However they are worded, all statements below give machine-learned estimates of the named method's results, not calculations or measurements. Some random noise has been added.

Property: incremental binding energy (separate cluster and interstitial minus the combined complex, all neutral); system: the complex formed when the Pt_i defect joins the Se3V complex in germanium; surrogate HSE06 value: about 1.4 eV.
For a pair of adjacent defects in SiGe, ordered as zinc blende (the real alloy is random) comprising the F-on-Ge substitution and the C_i defect, surrogate HSE06 gives the pairing energy (isolated neutral defects minus neutral pair, positive if bound) as 3.5 eV.
Using surrogate HSE06, we find that the defect binding energy (pair and separate parts all uncharged, positive means bound) for Ru at a site normally held by Si directly beside a single H interstitial in SiGe is about 1.87 eV.
Surrogate HSE06 interstitial trapping energy (energy before capture minus energy after, neutral charge states throughout) for a single Zn interstitial attached to a vacancy with two Sn on neighbouring lattice sites in germanium: 3.3 eV.
With exchange and correlation described by surrogate HSE06, the defect-defect binding energy for a defect pair in SiGe, ordered as zinc blende (the real alloy is random) with a single Al interstitial next to Hf on the Ge sublattice (remark: all defects neutral) is 3.3 eV.
System: vanadium on the Ge sublattice adjacent to substitutional La in germanium; functional: surrogate HSE06; pair binding energy (energy of the isolated neutral defects minus that of the neutral pair): about 3.0 eV.
The predicted interstitial trapping energy for an extra Zr atom between lattice sites attached to a vacant site bordered by one In in substitutional positions in Ge (remark: all defects neutral), using surrogate HSE06, is 3.14 eV.
The surrogate HSE06 value of the incremental interstitial binding energy for one Fe atom in an interstitial position held at a cluster of three N substituted next to a vacancy in germanium (remark: all defects neutral) is 1.8 eV.
In the surrogate HSE06 description of the 1NN complex of the Zn interstitial with one Sr atom in place of a host Ge atom in germanium, the association energy (energy released on pairing, with all species neutral) is 2.9 eV.
The table lists the surrogate HSE06 binding energy (separated minus paired, all defects neutral) for the 1NN complex of F at a site normally held by Si with Br on the Si sublattice in Si (Fd-3m) as 3.1 eV.
Note on the vanadium interstitial trapped by a complex of one vacancy and two Sb on adjoining lattice sites in Ge: interstitial binding energy (relative to the existing neutral cluster and a distant neutral interstitial, positive if bound) with surrogate HSE06 is 2.6 eV.
This section concerns SiGe, ordered as zinc blende (the real alloy is random) containing an interstitial Sc atom and the Pt-on-Si substitution as nearest neighbours, whose neutral-pair binding energy (positive when the pair is more stable than its separate neutral parts) in surrogate HSE06 is about 2.15 eV.
In this work, the interstitial trapping energy for an extra H atom between lattice sites trapped by a vacancy whose nearest neighbours include four P in Si (remark: all defects neutral) at the surrogate HSE06 level is 2.08 eV.
Q: What is the surrogate HSE06 pair dissociation energy (energy needed to split the neutral pair into isolated neutral defects) for the Sr_Ge substitutional defect and the Au-on-Si substitution on neighbouring sites in SiGe, ordered as zinc blende (the real alloy is random)? A: 1.60 eV.
In surrogate HSE06, the binding energy (cost of moving the two defects far apart, all species neutral) associated with the first-neighbour pair formed by W at a site normally held by Si and the Sr_Ge substitutional defect in SiGe is about 2.73 eV.
Based on surrogate HSE06, the pair binding energy (neutral charge states, negative if unbound) for SiGe containing substitutional Au on the Ge site and one O atom in an interstitial position as nearest neighbours is estimated at about 0.28 eV.
Method: surrogate HSE06; property: pairing energy (isolated neutral defects minus neutral pair, positive if bound); structure: SiGe (F-43m) containing S on the Si sublattice and one Ag atom in place of a host Si atom as nearest neighbours; value: about 1.0 eV.
The entry for the Mn_Ge substitutional defect adjacent to Re on the Si sublattice in SiGe (F-43m) records the surrogate HSE06 neutral binding energy (referenced to the two isolated neutral defects, positive if pairing is favoured) as 1.83 eV.
